Output of a DFT surrogate.

[ML-r2SCAN+rVV10 with HSE06 band edges] CuPd (110)/yttrium phosphate (100) stack: Schottky barrier to the conduction band = 4.00 eV